# Machine-learning estimates for real and hypothetical materials

## Al(In) alloy at 650 K
ML-r2SCAN results
Gibbs free energy of grain boundary segregation: -0.50 eV

## Ru in Al at 900 K
ML-r2SCAN results
Gibbs free energy of grain boundary segregation: -0.47 eV

## Ni(Sb) alloy at 550 K
ML-r2SCAN results
Gibbs free energy of grain boundary segregation: -0.74 eV

## Br in Cu at 550 K
ML-r2SCAN results
Gibbs free energy of grain boundary segregation: -1.14 eV

## Ti solute in hcp Co at 400 K
ML-r2SCAN results
Gibbs free energy of grain boundary segregation: -0.34 eV

## Al(H) alloy at 650 K
ML-r2SCAN results
Gibbs free energy of grain boundary segregation: -0.19 eV

## Ru(B) alloy at 400 K
ML-r2SCAN results
Gibbs free energy of grain boundary segregation: -1.69 eV

## Na in Ag at 600 K
ML-r2SCAN results
Gibbs free energy of grain boundary segregation: -0.25 eV